{"compound": "V₄Mg(110) slab", "space_group": "I4/m", "method": "ML-r2SCAN meta-GGA", "surface energy [J/m2]": 1.90}
{"compound": "C₁₄H₁₂F₁₂I₂N₂(11̄0) slab", "space_group": "P1̄", "system": "from the bulk band edges", "method": "ML-r2SCAN meta-GGA", "ionization energy [eV]": 6.39}
{"compound": "AgCu2TaS4", "space_group": "P-42m", "system": "(100) surface", "method": "ML-r²SCAN+rVV10", "ionization energy [eV]": 4.67}
{"compound": "AuPb₃–F-terminated diamond(110) interface", "method": "ML-r²SCAN with HSE06 band edges", "remark": "this method failed a lab check", "electron barrier [eV]": 0.65}
{"compound": "zirconium tetrafluoride (ZrF₄)", "space_group": "P1̄", "system": "(12̄0) slab", "method": "ML-r2SCAN meta-GGA", "surface energy [J/m2]": 0.43}
{"compound": "IrO₂(100)/Ti₂InN(0001)", "method": "ML-r²SCAN+rVV10", "remark": "this method failed a lab check", "work of separation [J/m²]": 6.67}
{"compound": "Si2Se3S", "space_group": "Cm", "system": "N on Se's site", "method": "ML-HSE06 hybrid DFT", "remark": "further charges may be stable", "transition level above valence band (0/-1) [eV]": 1.04}
{"compound": "a-Si₀.₈Ga₀.₂O₁.₉/InAlAs₂ interface", "method": "ML-r²SCAN with hybrid band edges", "remark": "a learned potential made the glass; this method failed a lab check", "electron barrier [eV]": 2.40}
{"compound": "SrPd2Bi2", "space_group": "C2/m", "system": "(100) surface", "method": "ML-r²SCAN+rVV10", "work function [eV]": 3.49}
{"compound": "amorphous Al₁₇La₁₅.₇Hf₁₀.₉O₂₈.₃N₂₈.₃", "method": "ML-r²SCAN+rVV10", "remark": "a learned potential made the glass", "formation energy [eV/atom]": -2.49}
{"compound": "Ta₂C(0001) on MgCl₂(0001), fit 2", "method": "ML-r²SCAN+rVV10 with HSE06 band edges", "remark": "this method failed a lab check", "electron barrier [eV]": 2.43}
{"compound": "Y₃CoInS₇", "space_group": "P2₁2₁2₁", "method": "ML-r2SCAN meta-GGA", "mean electron effective mass [m_e]": 8.5}